ML estimates:

When the (101) surface of HfGe2S4 [Pnma] is calculated with ML-r²SCAN, the surface formation energy is 0.2 J/m2.
We ran ML-r²SCAN on a (010) slab of ZrLa<sub>2</sub>Si<sub>2</sub>H<sub>2</sub>O<sub>8</sub> [Ccc2, No. 37] and found that its surface formation energy is 0.8 J/m2.